Predictions of a model fitted to DFT (not first-principles results).

Calculations on Al5Ru2Nb in I4/mmm, tetragonal with ML-DFT (r2SCAN) yield an E_f of -0.62 eV atom⁻¹.

Calculations on the monolayer GeSe/Pd(111) interface with ML-r²SCAN+rVV10 yield a work of separation without relaxation of 2.26 J m-2.

With ML-hybrid DFT (HSE06), we obtain for Sr6Gd2W3O18 in R-3 a predicted bandgap energy of 4.33 eV.

With ML-DFT (r2SCAN), we obtain for Ga2PtSc2 in P4/mbm, tetragonal a Drude plasma frequency of 3.38 eV.

Calculations on amorphous Ti61Ta26Zn13 oxide with ML-r²SCAN+rVV10 (remark: a learned potential made the glass) yield a dens. of 5.42 g/cc.

Calculations on Pd in hcp Co at 550 K with ML-DFT (r2SCAN) yield a segregation free energy at grain boundaries (ΔF_seg) of -0.26 eV.

With ML-DFT (r2SCAN), we obtain for largely disordered Tl3Hf on top of Al2O3 (remark: a learned potential made the glass; this method failed a lab check) a WF_eff of 3.71 eV.

With ML-r²SCAN+rVV10, we obtain for bilayer HfCl2 (remark: this method failed a lab check) a separation work of 0.256 J m-2.

Calculations on Sc2OSe2 in Ibam with ML-DFT (r2SCAN) yield a static dielectric constant ε0 of 27.0.

With ML-DFT (r2SCAN), we obtain for crystalline Sc3Hf on top of HfO2, interfacial oxygen 4.5 nm⁻² (remark: a learned potential made the glass) an ideal work of separation with unrelaxed surfaces of 3.94 J m-2.

Calculations on amorphous Si77Sr23 oxide with ML-DFT (r2SCAN) (remark: a learned potential made the glass) yield a static relative permittivity εr of 6.18.

With ML-r²SCAN+rVV10 with HSE06 band edges, we obtain for Cmc21 Ca3Ti2O7(110) on I-42d CuGaSe2(110) a VBO (film − the substrate) of -2.98 eV.

With ML-r²SCAN+rVV10, we obtain for TiSi(001) [Pnma] grown on Ag3AsSe3(11-20) [R3c] (remark: this method failed a lab check) an interface separation energy of 1.63 J m-2.

With ML-DFT (r2SCAN), we obtain for the neutral V_Ra defect in Al4RhRa in Pmma, orthorhombic (Ra-rich limit) a ΔEf of 2.46 eV.

Calculations on the (0001) surface of La6NpO12 in R-3 (from the bulk band edges) with ML-DFT (r2SCAN) yield a valence band maximum below the vacuum level of 5.25 eV.

Calculations on the (201) surface of Sn2SiO6 in C2/m with ML-DFT (r2SCAN) yield a surface energy γ of 1.08 J m-2.

Calculations on the (0001) surface of Nb in P63/mmc with an ML model of the study of adsorption in HSE06 (starting from r²SCAN's structures) yield an adsorption energy E_ads of CO calculated with the HSE06 hybrid functional of -2.78 eV.

Calculations on W at infinite dilution in Bi in R-3m, rhombohedral with ML-r²SCAN+rVV10 yield an impurity solution energy relative to its pure element of 3.96 eV.

With ML-DFT (r2SCAN), we obtain for Ta8SbS(001) surface in P4mm, tetragonal a surface energy γ of 0.14 J m-2.

With ML-r²SCAN on a learned potential's paths, we obtain for diffusion of interstitial Cu in Cu3CdSe4 in P-43m, cubic (ion charge: 2, path: the easiest) a migration barrier of 0.23 eV.

With an ML model of a dielectric-dependent hybrid+SOC, we obtain for the junction between β-AlGa0.5In0.5O3 and β-AlGaO3 on β-Al0.75In0.5Ga0.75O3(001) (remark: this method failed a lab check) a VBO (first layer − the second layer) of 0.06 eV.

With ML-DFT (r2SCAN), we obtain for Zr2CN(10-14) surface in R-3m, rhombohedral an E_vac − EF of 2.76 eV.

Calculations on CuAlSi8B2As14 in P-42c, tetragonal with ML-HSE06 with spin-orbit coupling where it matters, averaged at 300 K, over all directions yield an average effective mass of holes with the HSE06 hybrid functional of 0.36 m_e.

Calculations on amorphous SiO2/HfO2 with an oxide layer of 50% Ge and 50% Sc with ML-DFT (r2SCAN) (remark: a learned potential made the glass; this method failed a lab check; the HfO2 is largely crystalline) yield a Vth change of -0.090 V.